Calculated results with some random noise added

[approximate HSE06] SiC, B_C + V_C complex, q = -1, 4H: migration barrier (within the (0 0 1) plane) = 4.23 eV
[approximate HSE06] θ-Al2O3, complex of a single Mg atom replacing Al and one Hf atom in place of a host Al atom at nearest-neighbour separation: binding energy of the complex formed via Hf_Al(+1) + Mg_Al(0) → Hf_Al–Mg_Al(+1) = 0.23 eV
[approximate HSE06] monoclinic ZrO2, Cl_O-N_O complex (remark: at or just beyond a band edge in HSE06): transition level above valence band (-1/-2) = 5.42 eV
[approximate HSE06] monoclinic HfO2, nearest-neighbor pair of Sn at a Hf site and a S atom occupying an O site (remark: a level of S_O–Sn_Hf may be missing): +4/+2 ionization level above the VBM = 1.97 eV